Estimated by a model fitted to DFT

crystal & functional & work of separation [J/m²] \\
\hline
cubic Au(100)/cubic HoTe(100) & ML-predicted r2SCAN+rVV10 & 1.9 \\